{"formula": "LuSi on ZnO(000-1)", "xc": "ML-r2SCAN with HSE06 band edges", "remark": "this method failed a lab check", "n-SBH [eV]": -0.10}
{"formula": "Rb2TiF6 (rubidium hexafluorotitanate)", "sg": "P-3m1, No. 164", "case": "(0001) surface plane", "xc": "ML-r2SCAN+U+rVV10", "IP [eV]": 8.41}
{"formula": "Ni(001)/LaInO3(001)", "xc": "ML-r2SCAN+rVV10 with HSE06 band edges", "n-SBH [eV]": 1.45}
{"formula": "scandium gallium hafnium oxide (ScGaHfO5)", "sg": "I4/mmm, No. 139", "case": "Sc-site vacancy", "xc": "ML-HSE06 hybrid DFT", "remark": "further charges may be stable", "transition level ε(-1/0) measured from the VBM [eV]": 1.24}
{"formula": "SrS3 (strontium trisulfide)", "sg": "P-421m, No. 113", "case": "Ta replacing S", "xc": "ML-HSE06 hybrid DFT", "remark": "further charges may be stable", "transition level ε(0/+1) measured from the VBM [eV]": 1.31}
{"formula": "lanthanum indium nitride (La5InN4)", "sg": "I4/m, No. 87", "xc": "ML-r2SCAN+rVV10", "enthalpy of formation [eV atom⁻¹]": -1.35}
{"formula": "Zr3In on GaN(0001)", "xc": "ML-r2SCAN meta-GGA", "specific interfacial energy [J/m²]": -1.86}
{"formula": "thallium silver plutonium sulfide (TlAgPuS3)", "sg": "Cmcm, No. 63", "xc": "ML-r2SCAN+rVV10", "mh [m0]": 1.62}
{"formula": "amorphous Te0.58As0.3Se0.12", "xc": "an ML model of a learned potential", "density ρ [g cm⁻³]": 5.33}
{"formula": "Cu(001) on InTaO4(−111) (wolframite structure)", "xc": "ML-r2SCAN+rVV10", "remark": "this method failed a lab check", "interfacial cleavage energy [J/m²]": 1.26}
{"formula": "Ga2 Nb3 Pd1 Pt3 Sn3", "sg": "C2/m, No. 12", "xc": "ML-r2SCAN meta-GGA", "incompressibility [GPa]": 147}
{"formula": "Na7NbP4", "sg": "Pmn21", "xc": "ML-r2SCAN and r2SCAN+rVV10", "high-frequency dielectric constant": 5.97}
{"formula": "Mg (magnesium)", "sg": "P63/mmc, No. 194", "case": "dilute limit of Cu doping", "xc": "ML-r2SCAN meta-GGA", "solution energy relative to the elemental solute [eV]": 0.34}
{"formula": "sodium zinc antimonide (Na3ZnSb3)", "sg": "C2/m, No. 12", "xc": "ML-r2SCAN+rVV10", "shear elastic modulus [GPa]": 14.0}
{"formula": "amorphous Al2O3 covered by Ga3Nb", "xc": "ML-r2SCAN meta-GGA", "remark": "a learned potential made the glass", "W_sep (unrelaxed) [J/m²]": 0.68}
{"formula": "Ba2ZrO4", "sg": "P42212", "xc": "ML-r2SCAN meta-GGA", "average lattice thermal conductivity κL at 300 K without isotope scattering (Boltzmann transport equation, r2SCAN) [W m-1 K-1]": 1.80}
{"formula": "TiN(001)/YB6(111)", "xc": "ML-r2SCAN+rVV10", "remark": "this method failed a lab check", "interfacial cleavage energy [J/m²]": 1.31}
{"formula": "Bi1 Mg1 O6 Si1 Y1", "sg": "Pc, No. 7", "xc": "ML-r2SCAN meta-GGA", "enthalpy of formation [eV atom⁻¹]": -2.79}
{"formula": "intermetallic ZrRh2Cd", "sg": "Fm-3m, No. 225", "xc": "ML-r2SCAN meta-GGA", "electron-phonon resistivity at 300 K [uOhm cm]": 9.7}
{"formula": "C5H8N2", "sg": "P21/c", "xc": "ML-r2SCAN+rVV10", "shear elastic modulus [GPa]": 5.7}
{"formula": "Br2 Cl2 Cs2 Pd1", "sg": "Pmm2, No. 25", "xc": "ML-r2SCAN+rVV10", "enthalpy of formation [eV atom⁻¹]": -1.54}
{"formula": "intermetallic VRh3Pt", "sg": "Pmmm, No. 47", "xc": "ML-r2SCAN meta-GGA", "Drude plasma energy ħΩ_p [eV]": 4.97}
{"formula": "Mn12RuSn3", "sg": "Im-3m", "case": "(111) surface", "xc": "ML-RPBE", "sulfur adsorption energy calculated with the RPBE functional [eV]": -2.20}
{"formula": "film of YPtSb(100) on WSe2(0001)", "xc": "ML-r2SCAN+rVV10 with HSE06 band edges", "valence band step from the substrate to the film [eV]": 1.26}
{"formula": "V3O4Sr", "sg": "Cmcm", "xc": "ML-r2SCAN+U", "mh [m0]": 5.8}
{"formula": "intermetallic Sc3Pt2In3", "sg": "Cmcm, No. 63", "xc": "ML-r2SCAN, quasi-harmonic to first order", "average linear CTE at 300 K (r2SCAN) [10⁻⁶/K]": 12.9}
{"formula": "KTaxNb1−xO3 (x = 0.75)/KTaxSb1−xO3 (x = 0.5) heterostructure (substrate: NdGaO3(001))", "xc": "an ML model of a dielectric-dependent hybrid+SOC", "remark": "this method failed a lab check", "valence band step from the second layer to the first layer [eV]": 0.47}
{"formula": "Ba6 I3 P1 Te2", "sg": "C2/m, No. 12", "xc": "ML-HSE06 hybrid DFT", "predicted VBM–CBM gap [eV]": 0.00}
{"formula": "intermetallic Zr3V2RhGa3", "sg": "P-62m, No. 189", "xc": "ML-r2SCAN meta-GGA", "incompressibility [GPa]": 131}
{"formula": "Mo alloyed with Mg (T = 750 K)", "xc": "ML-r2SCAN meta-GGA", "ΔG_seg at grain boundaries [eV]": -0.50}
{"formula": "Sr0.5Pb0.5Hf0.5Ge0.5O3/KNbO3 heterostructure (substrate: AgNbO3(001))", "xc": "an ML model of a dielectric-dependent hybrid+SOC", "remark": "this method failed a lab check", "conduction band step from the first layer to the second layer [eV]": -2.20}
{"formula": "amorphous Te0.69Ti0.17Sb0.14", "xc": "ML-r2SCAN with HSE06's shift", "remark": "a learned potential made the glass; this method failed a lab check", "predicted optical band gap Eg from the Tauc plot [eV]": 0.80}